Predictions of a model fitted to DFT (not first-principles results)

When largely disordered PtZr on amorphous HfO2 with 2 O/nm² between them is calculated with ML-r2SCAN (remark: a learned potential made the glass), the unrelaxed work of separation is 4.0 J/m².

When crystalline Ta on amorphous HfSiO<sub>4</sub> is calculated with ML-r2SCAN (remark: a learned potential made the glass), the unrelaxed work of separation is 2.6 J/m².

When Zn3Nb on amorphous ZrO2 is calculated with ML-r2SCAN (remark: a learned potential made the glass), the unrelaxed work of separation is 1.2 J/m².

When SbHf on amorphous HfO<sub>2</sub> is calculated with ML-r2SCAN (remark: a learned potential made the glass), the unrelaxed work of separation is 1.7 J/m².